Learned estimates of DFT results for known or invented materials (not calculations).

| Compound | Symmetry | Case | Method | Remark | Result |
|---|---|---|---|---|---|
| P-6m2 NbN(10-11) on Cmcm HfTe5(010) | - | - | ML-r2SCAN+rVV10 | this method failed a lab check | work of separation (WoS) 1.88 J/m2 |
| amorphous Sb20Ge7Se60S13 | - | - | an ML model of a learned potential | - | mass density 4.50 g/cc |
| crystalline Hf3AlN4 on amorphous Al2O3 with 7 O/nm² between them | - | - | ML-DFT (r2SCAN) | a learned potential made the glass | unrelaxed W$_{ad}$ 4.74 J/m2 |
| LaIn$_{2}$Ga | P4/mmm, #123 | - | ML-DFT (r2SCAN) | - | formation energy -0.53 eV/atom |
| ordered BiTe$_{0.5}$Se$_{2.5}$ | Pmmn, #59 | (101) surface plane | ML-r2SCAN+rVV10 | - | surface energy γ 0.26 J/m2 |
| CsHg$_{2}$Br$_{4}$ | P1, #1 | (001) surface plane | ML-DFT (r2SCAN) | - | ionization energy 6.37 eV |
| TaPt3 | Pmmm | - | ML-DFT (r2SCAN) | - | estimated band gap 0.00 eV |
| Au$_{3}$SeF | R3m, #160 | - | ML-r2SCAN+rVV10 | - | formation energy -0.25 eV/atom |
| Ca$_{2}$Pb$_{2}$Se$_{3}$ | C2/c, #15 | neutral Se vacancy, Se-rich conditions | ML-r2SCAN+rVV10 | - | formation enthalpy 3.39 eV |
| In0.0625Al0.875Ga0.0625N/In0.375Al0.5625Ga0.0625N on GaN(0001) | - | - | ML-HSE06 + SOC | this method failed a lab check | valence-band offset (In$_{0.0625}$Al$_{0.875}$Ga$_{0.0625}$N minus In$_{0.375}$Al$_{0.5625}$Ga$_{0.0625}$N) -0.60 eV |
| LaCoTeO6 | R-3 | at 300 K | ML-r2SCAN+U | - | κ$_{L}$ (isotopically pure) 8.8 W m⁻¹ K⁻¹ |
| Hf2ZrSi2 | Cmmm | (311) surface | an ML model of the study of adsorption in HSE06+D4 (starting from r2SCAN's structures) | - | OH adsorption energy (HSE06+D4) -2.65 eV |
| Ga$_{0.8125}$Al$_{0.1875}$As/In$_{0.25}$Ga$_{0.75}$As$_{0.3125}$P$_{0.6875}$ interface, pseudomorphic on Ge(110) | - | - | ML-HSE06 + SOC | this method failed a lab check | valence-band offset (Al$_{0.1875}$Ga$_{0.8125}$As minus In$_{0.25}$Ga$_{0.75}$As$_{0.3125}$P$_{0.6875}$) 0.17 eV |
| AgHg$_{2}$InS$_{4}$ | I$\bar{4}$2m, #121 | neutral S vacancy, S-rich conditions | ML-r2SCAN+rVV10 | - | formation enthalpy 1.63 eV |
| NbSn$_{2}$/InAlP$_{2}$ (110) metal-semiconductor junction | - | - | ML-DFT (r2SCAN) | - | interfacial energy per unit area (γ$_{int}$) 0.91 J/m2 |
| MgTiCl6 | P-31m | - | ML-hybrid DFT (HSE06) | - | estimated band gap 3.25 eV |
| ScIr/Ge (111) metal-semiconductor junction | - | - | ML-DFT (r2SCAN) | - | interfacial energy per unit area (γ$_{int}$) 0.59 J/m2 |
| Cd$_{0.875}$Zn$_{0.125}$S/Al$_{0.5}$In$_{0.5}$As interface, pseudomorphic on ZnSe$_{0.5625}$Te$_{0.4375}$(110) | - | - | ML-HSE06 + SOC | this method failed a lab check | valence-band offset (Zn$_{0.125}$Cd$_{0.875}$S minus In$_{0.5}$Al$_{0.5}$As) -1.24 eV |
| CaNbO2(O2) | P21/m | (11-1) surface | ML-DFT (r2SCAN) | - | ionization energy 6.46 eV |
| RhAsS | P213 | - | ML-DFT (r2SCAN) | - | m$_{h}$* 0.44 m₀ |
| Ta$_{4}$GeC$_{3}$ | R$\bar{3}$m, #166 | (10$\bar{1}$4) surface plane | ML-DFT (r2SCAN) | - | surface energy γ 1.81 J/m2 |
| InAs/GaSb$_{0.8125}$As$_{0.1875}$ interface, pseudomorphic on In$_{0.625}$Al$_{0.375}$As(001) | - | - | ML-HSE06 + SOC | this method failed a lab check | conduction-band offset (GaAs$_{0.1875}$Sb$_{0.8125}$ minus InAs) 0.82 eV |
| La$_{4}$Y$_{2}$Mn$_{3}$Sn$_{3}$Sb$_{9}$ | I4$_{1}$/amd, #141 | interstitial Sb (Sb$_{\mathrm{i}}$) diffusion, path: the easiest | ML-r2SCAN+rVV10 on a learned potential's paths | - | barrier height for migration 0.52 eV |
| GeSiB5 | R-3 | - | ML-DFT (r2SCAN) | - | modulus of rigidity 132 GPa |